Estimated by a model fitted to DFT

When the orthorhombic Pd<sub>7</sub>Se<sub>4</sub>(010)/trigonal SrMg<sub>2</sub>As<sub>2</sub>(10-11) interface is calculated with ML-r2SCAN+rVV10 (remark: this method failed a lab check: work of separation), the work of interfacial separation is 1.55 J m⁻².
We ran ML-r2SCAN+rVV10 on the cubic LaRh<sub>2</sub>(100)/orthorhombic Sr<sub>3</sub>As<sub>4</sub>(110) interface (remark: this method failed a lab check: work of separation) and found that its work of interfacial separation is 1.92 J m⁻².
When the tetragonal AgGaTe<sub>2</sub>(101)/monoclinic Ba<sub>2</sub>ZnO<sub>3</sub>(001) interface is calculated with ML-r2SCAN+rVV10, the work of interfacial separation is 0.94 J m⁻².
We ran ML-r2SCAN+rVV10 on the cubic YZn(111)/orthorhombic FeAl<sub>3</sub>Si<sub>2</sub>(001) interface and found that its work of interfacial separation is 3.04 J m⁻².
When the tetragonal SrNb<sub>4</sub>O<sub>6</sub>(001)/tetragonal NbIr(100) interface is calculated with ML-r2SCAN+rVV10, the work of interfacial separation is 2.44 J m⁻².
We ran ML-r2SCAN+rVV10 on the cubic Ag(110)/hexagonal Zr<sub>2</sub>InN(0001) interface and found that its work of interfacial separation is 2.95 J m⁻².
We ran ML-r2SCAN+rVV10 on the tetragonal IrO<sub>2</sub>(110)/cubic TbHg(110) interface and found that its work of interfacial separation is 4.29 J m⁻².
When Be(0001)/fluorite-type ThO<sub>2</sub>(111) is calculated with ML-r2SCAN+rVV10 (remark: this method failed a lab check: a work of adhesion's change between two substrates), the work of separation (WoS) is 1.04 J m⁻².
We ran ML-r2SCAN+rVV10 on the orthorhombic SrH<sub>2</sub>(100)/tetragonal WO<sub>3</sub>(001) interface and found that its work of interfacial separation is 1.1 J m⁻².
When I4/mmm In(101) on P4/nmm BaHCl(101) is calculated with ML-r2SCAN+rVV10 (remark: this method failed a lab check: work of separation), the work of interfacial separation is 0.45 J m⁻².
We ran ML-r2SCAN+rVV10 on the tetragonal Ta<sub>5</sub>Si<sub>3</sub>(101)/trigonal GeO<sub>2</sub>(10-10) interface (remark: this method failed a lab check: work of separation) and found that its work of interfacial separation is 3.78 J m⁻².
We ran ML-r2SCAN+rVV10 on Pnma K2SO4(001) on Fm-3m CaS(100) and found that its work of interfacial separation is 0.33 J m⁻².